Crystal; Space group; Method; Absorptive part of the interband relative permittivity at 3 eV
SrMgZn11; No. 12; ML-DFT-r2SCAN; 10.1
Y6WO2; P-62m; ML-r2SCAN+rVV10; 9.8
TiMo3C3; Pmma; ML-DFT-r2SCAN; 19.7
Y3Hf6ZnSb7; No. 8; ML-r2SCAN+rVV10; 13.2
Ir2Ag3; R-3m; ML-DFT-r2SCAN; 10.8
Zr4RhZn3; Pmm2; ML-DFT-r2SCAN; 12.0
PdFe7; Fm-3m; ML-DFT-r2SCAN; 14.4
NiIr4; I4/m; ML-DFT-r2SCAN; 19.0
YCoAl; P-62m; ML-DFT-r2SCAN; 13.2
PdIr4Sb12; Im-3; ML-DFT-r2SCAN; 24.1
Sr3Si5; No. 63; ML-DFT-r2SCAN; 13.7
LuTiSi2; No. 63; ML-DFT-r2SCAN; 14.1
Nb2RuSi2; No. 127; ML-DFT-r2SCAN; 19.3
WSeB; No. 62; ML-DFT-r2SCAN; 11.3
BaNiAl4; Pmma; ML-DFT-r2SCAN; 15.8
GeMn5Zn2; No. 55; ML-DFT-r2SCAN; 12.7
Hf3TiGa3Ir2Pt; No. 160; ML-DFT-r2SCAN; 16.4
CeGaFe3Co; R-3; ML-DFT-r2SCAN; 14.7
ScTi8B18; No. 191; ML-DFT-r2SCAN; 14.8
Cu4Ag10Pd5Rh5; No. 12; ML-DFT-r2SCAN; 10.2
Ba4Pt3Au; No. 25; ML-DFT-r2SCAN; 11.7
CrAg8; No. 139; ML-DFT-r2SCAN; 3.94
Y6Ag2In; No. 71; ML-DFT-r2SCAN; 7.9
MgSn2; P21/c; ML-r2SCAN+rVV10; 13.5